Provenance: each value below was estimated by a machine-learned model emulating the named method, and none was calculated or measured. Some random noise has been added.

Evaluating the pair binding strength (energy by which the neutral pair lies below its separate neutral constituents) for the nearest-neighbour pair of a single Ta interstitial and Sb occupying one Ge site in Ge (Fd-3m) with ML-estimated HSE06 gives 0.4 eV.
Here the attachment energy (one extra neutral interstitial joining a neutral cluster, positive if bound) for the Pt_i defect attached to a vacancy whose nearest neighbours include four B in germanium is given by ML-estimated HSE06 as 3.7 eV.
System: O substituting for Si with interstitial Na as its nearest neighbour in silicon; functional: ML-estimated HSE06; neutral binding energy (referenced to the two isolated neutral defects, positive if pairing is favoured): 1.8 eV.
The entry for the Al3AsV cluster in Ge (Fd-3m) (remark: all defects neutral) records the ML-estimated HSE06 cumulative binding energy as 3.4 eV.
